Calculated results with some random noise added

When the B_C-B_Si complex in 3C-SiC (F-43m) is calculated with approximate HSE06, the energy of the 0/-1 transition above the valence band top is 1.49 eV.

We ran approximate HSE06 on the Al_Si-B_Si pair in α-quartz SiO2 (P3221) (remark: the host may rearrange around Al_Si–B_Si(+1); the host may rearrange around Al_Si–B_Si(0)) and found that its ε(+1/0) − E_V is 0.04 eV.